# Values estimated by a neural network (not simulated directly)

With ML-r2SCAN+rVV10, we obtain for bilayer PbBi2S4 (remark: this method failed a lab check) an energy per unit area required to separate the layers of 0.28 J m-2.